{"formula": "Li8Ru", "sg": "#139", "xc": "ML-r2SCAN+rVV10", "bulk elastic modulus [GPa]": 21}
{"formula": "orthorhombic NiSi (001) on trigonal TiTe2 (0001)", "xc": "ML-r2SCAN+rVV10", "remark": "this method failed a lab check", "work of separation (WoS) [J/m2]": 0.9}
{"formula": "cubic perovskite lanthanum indium oxide", "case": "(111) slab", "xc": "ML-r²SCAN", "valence band maximum below the vacuum level [eV]": 5.6}
{"formula": "a-GeAsTeS (atomic ratio Ge:As:Te:S = 46:17:6:31)", "xc": "ML-r²SCAN", "remark": "a learned potential made the glass", "zero-frequency dielectric constant": 19}